{"formula": "Rh(001)–TiSi2(001) (C54 type) interface", "xc": "ML-r2SCAN+rVV10", "remark": "this method failed a lab check", "separation work [J m⁻²]": 5.50}
{"formula": "non-crystalline aluminum lanthanum hafnium silicon oxynitride (Al0.53La0.26Hf0.14Si0.07O1.07N0.357)", "xc": "ML-r2SCAN with HSE06's shift", "remark": "a learned potential made the glass; this method failed a lab check", "estimated Eg (Tauc) [eV]": 4.37}
{"formula": "Mn2Ir", "sg": "I4/mmm", "case": "(110) surface", "xc": "ML-DFT-r2SCAN", "vacuum work function [eV]": 4.65}
{"formula": "BaCaZnO3", "sg": "P21/m", "case": "(100) surface", "xc": "ML-DFT-r2SCAN", "surface energy per unit area [J m⁻²]": 0.74}
{"formula": "In0.25Ga0.75P/GaAs on CdS0.4375Se0.5625(110)", "xc": "ML-HSE06+SOC", "remark": "this method failed a lab check", "band offset CBM(GaAs) − CBM(In0.25Ga0.75P) [eV]": -0.27}
{"formula": "amorphous Ge52Zr30Pt18 oxide", "xc": "ML-r2SCAN+rVV10", "remark": "a learned potential made the glass", "formation energy [eV/atom]": -2.27}
{"formula": "amorphous Ga39In34Sb27 oxide", "xc": "ML-r2SCAN+rVV10", "remark": "a learned potential made the glass", "formation energy [eV/atom]": -1.83}
{"formula": "NbGaSi", "sg": "Cmcm", "case": "(131) surface", "xc": "ML-r2SCAN+rVV10", "vacuum work function [eV]": 4.38}